Rough figures, taken from calculations and perturbed at random

approximate HSE06 gives the nearest-neighbour pair of one La atom in place of a host Hf atom and one In atom in place of a host Hf atom in monoclinic HfO2 (remark: the host may rearrange around In_Hf–La_Hf(+2); the host may rearrange around In_Hf(+1); the host may rearrange around La_Hf(+2)) a binding energy (Fermi level at the host's own trapped hole's level) of 0.97 eV.